Machine-learning estimates, not calculations

crystal	theory	remark	work of separation [J/m²]
Cd(10-11) (P6₃/mmc) on top of LaSeF(10-10) (P6₃/mmc)	ML-r2SCAN+rVV10	this method failed a lab check: work of separation	0.45
Co₂Al₉(001) (P2₁/c) on top of NbN(100) (Fm-3m)	ML-r2SCAN+rVV10	-	2.17